formula, space group, method, electrical resistivity times electron MFP [×10⁻¹⁶ Ω m²]
Ru20In7, R-3, ML-r²SCAN, 19